{"formula": "interface of Ga0.5625In0.4375As with Ga0.875Al0.125P grown on GaAs(001)", "xc": "ML-HSE06 + spin-orbit coupling", "remark": "this method failed a lab check", "hole barrier from In0.4375Ga0.5625As into Al0.125Ga0.875P [eV]": 0.52}
{"formula": "Mg0.125Cd0.1875Zn0.6875O/In0.1875Al0.5Ga0.3125N on ZnO(10−10)", "xc": "ML-HSE06 + spin-orbit coupling", "remark": "this method failed a lab check", "hole barrier from Mg0.125Cd0.1875Zn0.6875O into In0.1875Al0.5Ga0.3125N [eV]": 0.12}